crystal, symmetry, method, remark, ω_max(Γ) [cm^-1]
BiNaTe2, I4_1/amd, ML-r2SCAN+rVV10, without LO-TO splitting, 148
SrMn3As3O12, Imma, ML-r2SCAN+U, without LO-TO splitting, 868
BiSbS3, Pnma, ML-r2SCAN+rVV10, without LO-TO splitting, 315
TmIn3GaTe3, C2/c, ML-r2SCAN meta-GGA, without LO-TO splitting, 179